These calculated values have been blurred a little, so none is exact.

Note that the approximate HSE06 binding energy of the complex (Fermi level at the valence band maximum, positive means attraction) for N on O's site next to interstitial H in θ-Al2O3 (C2/m) is -1.4 eV.
System: Al migration by the vacancy mechanism in Au (Fm-3m, fcc, on Au's site, paired with a vacancy of Au); functional: approximate r2SCAN; activation energy for diffusion: 0.93 eV.
Result for the AlxGa1−xSb (x = 0.5625)/GaSb heterojunction, (001) orientation, at the in-plane lattice constant of InAs, approximate HSE06 + SOC level, ΔEc (second layer relative to the first layer): -0.27 eV.
We consider Si on Ge's site next to interstitial Li in diamond-cubic Ge (Fd-3m), for which the approximate HSE06 binding energy of the complex (neutral defects, positive means attraction) is 0.09 eV.
Checked the approximate r2SCAN three-dimensional migration energy for Sb migration by the interstitial mechanism in In2O3 (Ia-3, bixbyite, charge +5) (remark: In r2SCAN a form with the displaced host atom further from the guest, or the host further rearranged, lies up to 1.4 eV below the lowest compact form) and got about 2.1 eV.
When Ag on Zn's site in zinc-blende ZnS (F-43m) is treated with approximate r2SCAN, the acceptor level (0/-) above Ev is -0.10 eV.
The entry for the interface between CuAu(101) and MoO3(100) records the approximate r2SCAN+rVV10 with HSE06 band edges φBn as 0.4 eV.
The predicted maximum saddle-point energy of jumps in which the solute moves for migration of the S_O–V_O pair in hafnium silicate (HfSiO4) (I4_1/amd, #141, zircon-type, neutral charge state) (remark: At the highest saddle the closed shell isn't the lowest electronic state), using approximate HSE06, is 3.8 eV.
If approximate r2SCAN is used for migration of the W_Rh–V_Rh pair in rhodium (Rh) (Fm-3m, #225, fcc), the resulting maximum saddle-point energy of jumps in which the solute moves is 2.0 eV.
Method: approximate PBE0; property: binding energy of the complex (C_O (q = +4) + Ga_In (q = 0) → (C_O–Ga_In) (q = +4), positive means attraction); structure: the Ga_In-C_O complex in bixbyite indium oxide (remark: the host may rearrange around C_O(+4)); value: 1.52 eV.
Approximate HSE06 binding energy of the complex (neutral defects, positive means attraction) for the Y_Zr-Mg_Hf complex in HZO (HfZrO4) (Pc, #7, an ordered alloy) (remark: the host may rearrange around Mg_Hf–Y_Zr(0); the host may rearrange around Mg_Hf(0)): 0.8 eV.
According to approximate r2SCAN+rVV10 with HSE06 band edges, the φBn for Cmcm TiSi2(010) on I4mm BaSrTi2O6(110) [perovskite (100)] (remark: this method failed a lab check: a barrier's change between two metals on one substrate) equals about 0.27 eV.
Within approximate HSE06 (VASP, unrelaxed, k points: 2), the electron injection barrier shift for the P-on-Si defect in atomic layer 4 (site 4, next to 4 Si atoms) of the Si/amorphous Ti0.50Si0.50 junction, sample 14 comes to -0.7 eV.
The value we adopt for the approximate HSE06 + SOC ΔEc (second layer relative to the first layer) of the CdxMg1−xSe (x = 0.8125)/CdS1−xTex (x = 0.375) heterojunction, (001) orientation, at the in-plane lattice constant of GaSb is about -0.3 eV.
This section concerns Fm-3m BaF2(111) on P4/nmm WO3(001), whose ΔEv (film relative to the substrate) in approximate r2SCAN+rVV10 with HSE06 band edges is about 0.30 eV.
